Calculated results with some random noise added

With approximate HSE06, we obtain for Si on Hf's site next to a vacancy of O in HfO2 (Pca21) a (2-/3-) thermodynamic transition level above the valence band edge of 4.87 eV.

With approximate HSE06, we obtain for the (Hf_Al–Be_Al) defect complex in aluminium nitride (remark: at or just beyond a band edge in HSE06) a (-/2-) thermodynamic transition level above the valence band edge of 5.4 eV.

Calculations on S on O's site next to a vacancy of O in beta-Ga2O3 (C2/m) with approximate HSE06 (remark: S_O–v_O(+6) may not be converged; the host may rearrange around S_O–v_O(+6)) yield a (6+/4+) thermodynamic transition level above the valence band edge of 0.26 eV.

With approximate HSE06, we obtain for the (Vac_O–C_O) defect complex in monoclinic zirconium(IV) oxide (P21/c, no. 14) (remark: C_O–v_O(+6) may not be converged) a (6+/0) thermodynamic transition level above the valence band edge of 2.38 eV.